Estimates, from a fitted model

Columns: ML-estimated T_m [K]; ML-estimated bulk modulus [GPa]
Br5K3: 669 12.8
xenon dibromide: 351 8.9
GaBe4: 1335 115
LiMnF3: 1104 74
barium sulfite (P21/m): 1310 51
C2/c Bi2Pd3: 1022 105
Fm-3m fluorine: 80.7 4.10
hafnium tetrabromide: 685 11.7
CsTmCdSe3: 1420 25.1
AsF3: 299 9.1
Cs6Co2As3I19: 694 12.5
potassium calcium chloride: 968 23.7
Fm-3m Mn0.9Bi0.1O: 1698 134
NaTbF4: 1229 78
Rb3GdBr6: 977 14.7
Fd-3m Al2NiS4: 1473 74
BaCa3Ge3O6: 1480 67
LuAgF4: 1145 88
K3LaBr6: 895 14.3
Er26Sn9Ru8: 1538 75
SrPt3: 1951 145
Ag6Mo2W3O18: 957 60
Sc3Au: 1543 80
Fd-3m Cu0.66Zn0.34Cr2Se4: 1404 78
K2PrBr5: 866 17.6
LaAl4: 1498 74
InN0.75P0.25: 1420 108
TlSn2Br5: 559 18.0
SeCl6: 262 8.6
Sc2Te2S: 1642 46.7
manganese monofluoride: 1361 72
Gd57Ru13: 1264 49.3